Estimates from a network trained on simulations for possibly hypothetical materials (not first-principles results).

BaSnO₃/KTa₀.₅Sb₀.₅O₃ heterojunction, (001) orientation, at the in-plane lattice constant of K₀.₅Ag₀.₅Nb₀.₇₅Sb₀.₂₅O₃
functional: an ML model of a dielectric-dependent hybrid + spin-orbit coupling
remark: this method failed a lab check
conduction band offset Ec(KTa₀.₅Sb₀.₅O₃) − Ec(BaSnO₃): 1.46 eV

β-Al1.25In0.25Ga0.5O3/β-Al0.25Ga1.75O3 on β-AlGaO3(001)
functional: an ML model of a dielectric-dependent hybrid + spin-orbit coupling
remark: this method failed a lab check
conduction band offset Ec(β-Al₀.₂₅Ga₁.₇₅O₃) − Ec(β-Al₁.₂₅In₀.₂₅Ga₀.₅O₃): -0.44 eV

β-Al1.25In0.25Ga0.5O3/β-In0.25Ga1.75O3 on β-Al1.5In0.25Ga0.25O3(001)
functional: an ML model of a dielectric-dependent hybrid + spin-orbit coupling
remark: this method failed a lab check
conduction band offset Ec(β-In₀.₂₅Ga₁.₇₅O₃) − Ec(β-Al₁.₂₅In₀.₂₅Ga₀.₅O₃): -0.84 eV

β-In₀.₅Ga₁.₅O₃/β-Al₀.₅In₀.₂₅Ga₁.₂₅O₃ heterojunction, (001) orientation, at the in-plane lattice constant of β-Al₁.₂₅In₀.₅Ga₀.₂₅O₃
functional: an ML model of a dielectric-dependent hybrid + spin-orbit coupling
remark: this method failed a lab check
conduction band offset Ec(β-Al₀.₅In₀.₂₅Ga₁.₂₅O₃) − Ec(β-In₀.₅Ga₁.₅O₃): 0.52 eV

β-In₀.₅Ga₁.₅O₃/β-Al₀.₅In₀.₂₅Ga₁.₂₅O₃ heterojunction, (−201) orientation, at the in-plane lattice constant of β-Ga₂O₃
functional: an ML model of a dielectric-dependent hybrid + spin-orbit coupling
remark: this method failed a lab check
conduction band offset Ec(β-Al₀.₅In₀.₂₅Ga₁.₂₅O₃) − Ec(β-In₀.₅Ga₁.₅O₃): 0.44 eV

KTaO₃/Sr₀.₅Ca₀.₅Sn₀.₂₅Ti₀.₇₅O₃ heterojunction, (001) orientation, at the in-plane lattice constant of SrHf₀.₇₅Ti₀.₂₅O₃
functional: an ML model of a dielectric-dependent hybrid + spin-orbit coupling
remark: this method failed a lab check
conduction band offset Ec(Sr₀.₅Ca₀.₅Sn₀.₂₅Ti₀.₇₅O₃) − Ec(KTaO₃): 0.15 eV

β-In₀.₂₅Ga₁.₇₅O₃/β-In₀.₅Ga₁.₅O₃ heterojunction, (010) orientation, at the in-plane lattice constant of β-AlIn₀.₅Ga₀.₅O₃
functional: an ML model of a dielectric-dependent hybrid + spin-orbit coupling
remark: this method failed a lab check
conduction band offset Ec(β-In₀.₅Ga₁.₅O₃) − Ec(β-In₀.₂₅Ga₁.₇₅O₃): -0.23 eV

Ca₀.₅Pb₀.₅SnO₃/La₀.₅Bi₀.₅LuO₃ heterojunction, (001) orientation, at the in-plane lattice constant of PbSnO₃
functional: an ML model of a dielectric-dependent hybrid + spin-orbit coupling
remark: this method failed a lab check
conduction band offset Ec(La₀.₅Bi₀.₅LuO₃) − Ec(Ca₀.₅Pb₀.₅SnO₃): 1.01 eV

β-In₀.₅Ga₁.₅O₃/β-Al₀.₂₅Ga₁.₇₅O₃ heterojunction, (010) orientation, at the in-plane lattice constant of β-Al₁.₂₅Ga₀.₇₅O₃
functional: an ML model of a dielectric-dependent hybrid + spin-orbit coupling
remark: this method failed a lab check
conduction band offset Ec(β-Al₀.₂₅Ga₁.₇₅O₃) − Ec(β-In₀.₅Ga₁.₅O₃): 0.88 eV

La₀.₅Bi₀.₅ScO₃/PbTi₀.₂₅Ge₀.₇₅O₃ heterojunction, (001) orientation, at the in-plane lattice constant of SrTiO₃
functional: an ML model of a dielectric-dependent hybrid + spin-orbit coupling
remark: this method failed a lab check
conduction band offset Ec(PbTi₀.₂₅Ge₀.₇₅O₃) − Ec(La₀.₅Bi₀.₅ScO₃): -1.11 eV

LaScO₃/CaSnO₃ heterojunction, (001) orientation, at the in-plane lattice constant of NdGaO₃
functional: an ML model of a dielectric-dependent hybrid + spin-orbit coupling
remark: this method failed a lab check
conduction band offset Ec(CaSnO₃) − Ec(LaScO₃): -1.89 eV

K₀.₅Na₀.₅Ta₀.₇₅Sb₀.₂₅O₃/AgTaO₃ heterojunction, (001) orientation, at the in-plane lattice constant of NaSbO₃
functional: an ML model of a dielectric-dependent hybrid + spin-orbit coupling
remark: this method failed a lab check
conduction band offset Ec(AgTaO₃) − Ec(K₀.₅Na₀.₅Ta₀.₇₅Sb₀.₂₅O₃): -0.22 eV